Machine-learning estimates, not calculations

I4/mmm Bi2O2Se(103) on P42/mnm MnF2(100) by estimated r2SCAN+rVV10 → work of separation 0.55 J m⁻²
face-centered cubic Pd(111) covered by orthorhombic NiSi(111) by estimated r2SCAN+rVV10 → work of separation 4.45 J m⁻²
monoclinic Nb2Se(100) covered by B2 LiTl(110) by estimated r2SCAN+rVV10 → work of separation 1.44 J m⁻²
B3 BeTe(110) covered by monoclinic Nb2Se3(10-1) by estimated r2SCAN+rVV10 (remark: this method failed a lab check: work of separation) → work of separation 0.28 J m⁻²
cubic spinel ZnAl2S4(111) covered by rhombohedral RbDyO2(0001) by estimated r2SCAN+rVV10 → work of separation 0.8 J m⁻²
cubic MgAu(111) covered by orthorhombic YGe3(001) by estimated r2SCAN+rVV10 → work of separation 1.78 J m⁻²
hexagonal MoP(0001) covered by face-centered cubic Th(111) by estimated r2SCAN+rVV10 → work of separation 3.79 J m⁻²
cubic Na2S(110) covered by cubic Ca(110) by estimated r2SCAN+rVV10 (remark: this method failed a lab check: work of separation) → work of separation 0.64 J m⁻²